| crystal | space group | method | result |
|---|---|---|---|
| Fm-3m CaO(100) on Cmc21 BaZnF4(010) | - | ML-r2SCAN+rVV10 with HSE06 band edges | ΔE_c (CaO relative to BaZnF4) 1.8 eV |
| tetragonal NbPd5Cu4 intermetallic | P4/mmm | ML-r2SCAN | negative of the ratio of the real to the imaginary part of the permittivity at 633 nm 0.4 |